Estimates for ideal, clean interfaces

crystal & theory & remark & ideal work of separation (W$_{sep}$) [J/m^2] \\
\hline
I4/mcm Mo2B(211) on Pm-3m CsPbCl3(100) & surrogate r2SCAN+rVV10 & this method failed a lab check: work of separation & 1.25 \\
P4/nmm BiOI(001) on a Fm$\bar{3}$m MgO(100) substrate & surrogate r2SCAN+rVV10 & - & 0.33 \\
Pm$\bar{3}$m FeNi$_3$(100) on an Im$\bar{3}$m V(100) substrate & surrogate r2SCAN+rVV10 & - & 4.96 \\
P6/mmm HfB2(10-11) on P212121 BaGeO3(001) & surrogate r2SCAN+rVV10 & this method failed a lab check: work of separation & 1.25 \\
R$\bar{3}$m MgB$_9$N(0001) on a Cmc2$_1$ Mg$_2$PN$_3$(100) substrate & surrogate r2SCAN+rVV10 & - & 1.38 \\
Pm$\bar{3}$m ZrRh$_3$(100) on an I$\bar{4}$ Ti$_3$Ge(110) substrate & surrogate r2SCAN+rVV10 & - & 4.72 \\
P4/mmm MnPd(001) on P213 RuSi(110) & surrogate r2SCAN+rVV10 & this method failed a lab check: work of separation & 3.77 \\
P6$_3$/mmc Tm(10$\bar{1}$0) on a Pnma Ba$_3$GeO(010) substrate & surrogate r2SCAN+rVV10 & this method failed a lab check: work of separation & 1.45 \\
C2/c Ta$_6$S(100) on a P6$_3$/mmc Tm(10$\bar{1}$0) substrate & surrogate r2SCAN+rVV10 & - & 3.03 \\
Fm$\bar{3}$m NaCl(110) on a Fd$\bar{3}$m Ge(110) substrate & surrogate r2SCAN+rVV10 & - & 0.58 \\
Fm$\bar{3}$m Li$_3$Sb(111) on a P6$_3$/mmc BaAgP(11$\bar{2}$0) substrate & surrogate r2SCAN+rVV10 & - & 0.93 \\
P6/mmm YCu$_5$(10$\bar{1}$0) on a P6$_3$/mmc Ti(0001) substrate & surrogate r2SCAN+rVV10 & - & 3.57 \\